Output of a DFT surrogate for real and hypothetical materials (not simulated directly)

Ti3C2H3 in R-3m, neutral C vacancy, C-rich by ML-r²SCAN → defect formation energy 0.6 eV
Mg₂Ca₅ in Cccm, neutral missing calcium atom, at the Ca-rich extreme by ML-r²SCAN → defect formation energy 1.0 eV